The following values are all machine-learning estimates of the named functional's results, rather than calculations or measurements. Some random noise has been added.

We consider interstitial Al at the boundary between SiGe(001) and a film of ZrIr2 (remark: an idealized interface), for which the ML-estimated r2SCAN dopant segregation energy (best interface site relative to the semiconductor interior, negative if the interface is preferred) is -3.6 eV.
With exchange and correlation described by ML-estimated r2SCAN+rVV10, the work of adhesion (energy per area to part the interface into relaxed surfaces, leaving the impurity where the energy is lower) for LiNbO3(11-20) (lithium niobate structure) coated with In(101), with P at 0.39 monolayer coverage at the boundary (remark: this method failed a lab check: a work of adhesion's change between two substrates) is 0.38 J/m2.
In this work, the incremental binding energy (separate cluster and interstitial minus the combined complex, all neutral) for the complex formed when S at an interstitial site joins a complex of one vacancy and three As on adjoining lattice sites in silicon at the ML-estimated HSE06 level is 2.3 eV.
Going by ML-estimated r2SCAN, the segregation energy for the CaGe/Si(001) heterointerface hosting Te on a host lattice site (remark: an idealized interface) should be -3.0 eV.
At the ML-estimated r2SCAN level, the relaxed separation work for Pd(111) on MgAl2O4(001) (spinel structure) with F at a dose of 5.4e14 cm^-2 where the two meet (remark: not checked against measurements) is about 0.8 J/m².
The ML-estimated r2SCAN functional places the segregation energy (minimum dopant energy over interface sites minus its energy within the semiconductor) for one F atom in an interstitial position at the junction of Ti3Pd5 (relaxed from COD 1522190) and Si(110) (remark: an idealized interface) at -1.2 eV.
For a system consisting of Mo(110) in contact with Pd2Si(10-11) (Fe2P structure) across an interface containing 7.0e14 Si atoms per square centimetre (remark: not checked against measurements), the ML-estimated r2SCAN impurity-modified work of separation is 2.26 J/m².
